ML-r2SCAN+rVV10 gives Cd2Ge3Br [C2/c, No. 15] (remark: without LO-TO splitting) a highest Γ-point phonon frequency of 280 1/cm. ML-r2SCANh predicts that SrHf3Pb2N6 [P1, No. 1] (remark: without LO-TO splitting) has a highest Γ-point phonon frequency of 735 1/cm. ML-r2SCAN+rVV10 gives As2SeS2 [C2/m] (remark: without LO-TO splitting) a highest Γ-point phonon frequency of 363 1/cm. ML-r²SCAN predicts that OSbSe [P21/c] (remark: without LO-TO splitting) has a highest Γ-point phonon frequency of 636 1/cm. ML-r²SCAN predicts that Y2HfMg7CdO13 [P42/nnm] (remark: without LO-TO splitting) has a highest Γ-point phonon frequency of 693 1/cm. ML-r²SCAN predicts that Sr2Mg2P3 [C2/m, No. 12] (remark: without LO-TO splitting) has a highest Γ-point phonon frequency of 394 1/cm. ML-r²SCAN gives ScTlO3 [P63/mmc] (remark: without LO-TO splitting) a highest Γ-point phonon frequency of 639 1/cm. ML-r²SCAN predicts that Sr2PuNbO6 [C2/m, No. 12] (remark: without LO-TO splitting) has a highest Γ-point phonon frequency of 739 1/cm. ML-r²SCAN predicts that V4Mn2C5 [C2/m, No. 12] (remark: without LO-TO splitting) has a highest Γ-point phonon frequency of 801 1/cm. ML-r²SCAN gives MgBeGe2As4 [I-4, No. 82] (remark: without LO-TO splitting) a highest Γ-point phonon frequency of 452 1/cm. ML-r2SCAN+U gives FeAs2O6 [P-31m, No. 162] (remark: without LO-TO splitting) a highest Γ-point phonon frequency of 735 1/cm. ML-r²SCAN predicts that bismuth platinate [Fd-3m, No. 227] (remark: without LO-TO splitting) has a highest Γ-point phonon frequency of 656 1/cm.